Learned estimates of DFT results for known or invented materials

At the ML-r2SCAN with HSE06 band edges level, NbN on Ge(001) (remark: this method failed a lab check) shows an n-type Schottky barrier height of 0.72 eV.